Estimates for ideal, clean interfaces

When CuAu(101) on top of Ta-terminated Ta<sub>2</sub>AlC(0001) is calculated with estimated r²SCAN+rVV10 (remark: this method has passed no lab check, and failed one on pairs that react), the W<sub>sep</sub> is 3.93 J/m2.
We ran estimated r²SCAN+rVV10 on a cubic YbIn(111)/tetragonal CoSn<sub>2</sub>(110) stack and found that its W<sub>sep</sub> is 2.57 J/m2.
We ran estimated r²SCAN+rVV10 on a tetragonal W<sub>2</sub>B(101)/orthorhombic PdSi(011) stack and found that its W<sub>sep</sub> is 4.23 J/m2.
When Im-3m Ta(100) on Pm-3m CsAu(110) is calculated with estimated r²SCAN+rVV10 (remark: this method failed a lab check: work of separation), the W<sub>sep</sub> is 1.63 J/m2.
We ran estimated r²SCAN+rVV10 on a rhombohedral As(0001)/cubic CdO(100) stack (remark: this method failed a lab check: work of separation) and found that its W<sub>sep</sub> is 0.57 J/m2.
We ran estimated r²SCAN+rVV10 on a cubic RuAl(110)/tetragonal Ba<sub>2</sub>SnO<sub>4</sub>(001) stack (remark: this method failed a lab check: work of separation) and found that its W<sub>sep</sub> is 0.73 J/m2.
We ran estimated r²SCAN+rVV10 on a hexagonal YbSi<sub>2</sub>(11-20)/orthorhombic Cs<sub>2</sub>S<sub>3</sub>(110) stack (remark: this method failed a lab check: work of separation) and found that its W<sub>sep</sub> is 0.58 J/m2.
We ran estimated r²SCAN+rVV10 on a hexagonal TiSe(10-10)/tetragonal Na<sub>4</sub>OI<sub>2</sub>(001) stack (remark: this method failed a lab check: work of separation) and found that its W<sub>sep</sub> is 0.18 J/m2.
When I4/mmm In(110) on P-3m1 Ta2C(01-11) is calculated with estimated r²SCAN+rVV10, the W<sub>sep</sub> is 2.22 J/m2.
When P42/mnm IrO2(110) on Pca21 HfO2(100) is calculated with estimated r²SCAN+rVV10 (remark: this method failed a lab check: work of separation), the W<sub>sep</sub> is 2.22 J/m2.
When a rhombohedral NiS(11-20)/hexagonal NbAu<sub>2</sub>(10-10) stack is calculated with estimated r²SCAN+rVV10, the W<sub>sep</sub> is 3.47 J/m2.
We ran estimated r²SCAN+rVV10 on a monoclinic Ni<sub>5</sub>Ge<sub>3</sub>(110)/hexagonal Lu(10-11) stack and found that its W<sub>sep</sub> is 3.73 J/m2.
When a rhombohedral Bi(01-12)/cubic PrPt<sub>2</sub>(111) stack is calculated with estimated r²SCAN+rVV10, the W<sub>sep</sub> is 1.93 J/m2.
When a tetragonal MnGa(001)/tetragonal Hf<sub>3</sub>Si<sub>2</sub>(111) stack is calculated with estimated r²SCAN+rVV10, the W<sub>sep</sub> is 3.46 J/m2.
When Fm-3m Pb(110) on P63/mmc CaIn2P2(0001) is calculated with estimated r²SCAN+rVV10 (remark: this method failed a lab check: work of separation), the W<sub>sep</sub> is 1.35 J/m2.
When Pd(111) on top of RuO<sub>2</sub>(101) is calculated with estimated r²SCAN+rVV10 (remark: this method has passed no lab check, and failed one on pairs that react), the W<sub>sep</sub> is 2.07 J/m2.
When P-3m1 MgBr2(0001) on R-3m TlBiTe2(0001) is calculated with estimated r²SCAN+rVV10, the W<sub>sep</sub> is 0.18 J/m2.
We ran estimated r²SCAN+rVV10 on a cubic SnTe(110)/tetragonal HfGeO<sub>4</sub>(112) stack and found that its W<sub>sep</sub> is 0.72 J/m2.
We ran estimated r²SCAN+rVV10 on a hexagonal Pt<sub>2</sub>Si<sub>3</sub>(0001)/rhombohedral NaErS<sub>2</sub>(0001) stack (remark: this method failed a lab check: work of separation) and found that its W<sub>sep</sub> is 0.98 J/m2.
We ran estimated r²SCAN+rVV10 on an orthorhombic Pd<sub>3</sub>Te<sub>2</sub>(010)/cubic Co<sub>2</sub>FeAl(110) stack and found that its W<sub>sep</sub> is 2.7 J/m2.
When a tetragonal Pt<sub>2</sub>Si(101)/cubic NiAl(110) stack is calculated with estimated r²SCAN+rVV10, the W<sub>sep</sub> is 2.8 J/m2.
When a cubic MgCu<sub>2</sub>(100)/cubic CaS(100) stack is calculated with estimated r²SCAN+rVV10 (remark: this method failed a lab check: work of separation), the W<sub>sep</sub> is 0.85 J/m2.
We ran estimated r²SCAN+rVV10 on La(001) on top of WB(110) (remark: this method has passed no lab check, and failed one on pairs that react) and found that its W<sub>sep</sub> is 2.91 J/m2.
When Aem2 Ta3S2(010) on R3m GeTe(11-20) is calculated with estimated r²SCAN+rVV10 (remark: this method failed a lab check: work of separation), the W<sub>sep</sub> is 0.45 J/m2.
We ran estimated r²SCAN+rVV10 on an orthorhombic CuSe<sub>2</sub>(101)/tetragonal Mo<sub>2</sub>N(001) stack and found that its W<sub>sep</sub> is 2.39 J/m2.
We ran estimated r²SCAN+rVV10 on Pm-3m NiAl(110) on P-3m1 TiTe2(0001) and found that its W<sub>sep</sub> is 0.77 J/m2.
We ran estimated r²SCAN+rVV10 on Sc(0001) on top of corundum-structured Al<sub>2</sub>O<sub>3</sub>(01−12) (remark: this method failed a lab check: a work of adhesion's change between two substrates) and found that its W<sub>sep</sub> is 1.98 J/m2.
When Im-3m W(110) on Im-3 IrP3(110) is calculated with estimated r²SCAN+rVV10 (remark: this method failed a lab check: work of separation), the W<sub>sep</sub> is 3.64 J/m2.
When P-6m2 InSe(0001) on P4mm PbTiO3(100) is calculated with estimated r²SCAN+rVV10, the W<sub>sep</sub> is 0.33 J/m2.
When a tetragonal Ti<sub>3</sub>Ge(110)/orthorhombic Pd<sub>3</sub>S(001) stack is calculated with estimated r²SCAN+rVV10, the W<sub>sep</sub> is 3.55 J/m2.
We ran estimated r²SCAN+rVV10 on a cubic Ni(111)/hexagonal ZrNi<sub>3</sub>(10-11) stack and found that its W<sub>sep</sub> is 4.12 J/m2.
We ran estimated r²SCAN+rVV10 on R-3m Y2C(0001) on P63/mmc Ti3AlC2(0001) and found that its W<sub>sep</sub> is 2.8 J/m2.